At the ML-DFT-r2SCAN level, CaMnNi3Ag5Au6 [P2/m] shows an E_form of -0.15 eV per atom.
At the ML-DFT-r2SCAN level, amorphous La57As35Ti8 oxynitride with 36% N (remark: a learned potential made the glass) shows an energy of formation of -2.37 eV per atom.